# Approximate values from a learned model

Compound  Space group  Functional  Electron effective mass m* [m₀]
Na2GeTe4  P21/c, monoclinic  ML-r2SCAN+rVV10  0.76
BaZn(TeO3)Cl2  Pnma, orthorhombic  ML-r2SCAN  3.4
La4SnO8  C2/m  ML-r2SCAN, without spin-orbit coupling, over all directions  0.60
Ba3O(OH)4  P-3m1, trigonal  ML-r2SCAN+rVV10  0.59
Mg12Sn9Ge3N8O16  P-1, triclinic  ML-r2SCAN+rVV10  0.61
Rb2HAsO4·2H2O  P21/c, monoclinic  ML-r2SCAN  0.52
Cu2InGaTe2Se2  C2, monoclinic  ML-r2SCAN+rVV10  0.074
Na2MnBr6  P21/c, monoclinic  ML-r2SCAN+U+rVV10  1.73
Ba2CaY2Hf2H20  Pm, monoclinic  ML-r2SCAN  1.17
C10H6F4Cl2N2S  R3, rhombohedral  ML-r2SCAN+rVV10  6.1
MnAsO2F  P4/nmm, tetragonal  ML-r2SCAN+rVV10  0.85
MgNiFeGaO5  Cm  ML-r2SCAN  7.5
Fr4KCl5  Immm, orthorhombic  ML-r2SCAN+rVV10  0.38
Al3Cd3CuF17  C2/c, monoclinic  ML-r2SCAN  24.2
Rb2Ni3TeO8  C2/c, monoclinic  ML-r2SCAN+U  7.8
RaB2O4  C2/m, monoclinic  ML-r2SCAN+rVV10  0.51
LaBiAl2O6  Imm2, orthorhombic  ML-r2SCAN  0.54
Ba14Sr7Mg3Ir6O36  C2/c, monoclinic  ML-r2SCAN  10.4
C10H8N2O2S2Sn  P-1, triclinic  ML-r2SCAN+rVV10  4.7
MgTiPd2Bi2  I-42d, tetragonal  ML-r2SCAN+rVV10  0.79
Ba2NbAlO6  Pmm2, orthorhombic  ML-r2SCAN+U  1.19
Mg2ScV3Te11  P-1, triclinic  ML-r2SCAN+U  2.32
RbTlCaCl6  P312, trigonal  ML-r2SCAN+rVV10  1.33
Na4Sb2RuPbO10  P-4  ML-r2SCAN  8.6
La2SnMoO8  I-4, tetragonal  ML-r2SCAN  3.0
CoNi3Pt4O12  Pm, monoclinic  ML-r2SCAN  3.0
CsNa2ZnCl5  I4/mcm, tetragonal  ML-r2SCAN+rVV10  0.46
K2Mn3Se4  Ibam, orthorhombic  ML-r2SCAN+rVV10  4.6
CuZnPdF6  C2/c, monoclinic  ML-r2SCAN  9.9
C6H3CsN2O6  P-1, triclinic  ML-r2SCAN+rVV10  6.9
Na2YIO6  P21/c, monoclinic  ML-r2SCAN  0.70
CoBiMo2O8F2  C2  ML-r2SCAN  10.0